Estimates for ideal, clean interfaces

cubic Mg3NF3(100)/monoclinic bismuth diselenide (100) stack by surrogate r²SCAN+rVV10 -> work of separation 0.61 J/m²
tantalum nitride (10-11) [P-62m]/monoclinic Mg3P2O8(011) stack by surrogate r²SCAN+rVV10 (remark: this method failed a lab check: work of separation) -> work of separation 1.25 J/m²
tetragonal cobalt distannide (100)/orthorhombic Pd7Se4(110) stack by surrogate r²SCAN+rVV10 -> work of separation 2.39 J/m²
Cmme Pb2OClF(001) on P21/c TlAsS2(001) by surrogate r²SCAN+rVV10 -> work of separation 0.28 J/m²
rhombohedral potassium lanthanum sulfide (10-14)/wurtz-kesterite Ag2ZnSiS4(010) stack by surrogate r²SCAN+rVV10 -> work of separation 0.48 J/m²
interface between tin(100) and ruthenium dioxide (110) by surrogate r²SCAN+rVV10 (remark: this method has passed no lab check, and failed one on pairs that react) -> work of separation 1.68 J/m²
C15 YRh2(111)/cubic zirconia(111) stack by surrogate r²SCAN+rVV10 (remark: this method failed a lab check: work of separation) -> work of separation 1.93 J/m²
La(111) on LiYF4(101) (scheelite structure) by surrogate r²SCAN+rVV10 (remark: this method failed a lab check: a work of adhesion's change between two substrates) -> work of separation 0.68 J/m²
L12 VRh3(110)/tetragonal CuAu(110) stack by surrogate r²SCAN+rVV10 -> work of separation 3.66 J/m²
rhombohedral lanthanum aluminate (01-12)/tetragonal zinc thiogallate (100) stack by surrogate r²SCAN+rVV10 -> work of separation 0.55 J/m²
Ir(001) on CaTiO3(100) (orthorhombic perovskite structure) by surrogate r²SCAN+rVV10 (remark: this method failed a lab check: a work of adhesion's change between two substrates) -> work of separation 1.7 J/m²
trigonal CaMg2Sb2(0001)/tetragonal copper(I) sulfide (101) stack by surrogate r²SCAN+rVV10 -> work of separation 0.74 J/m²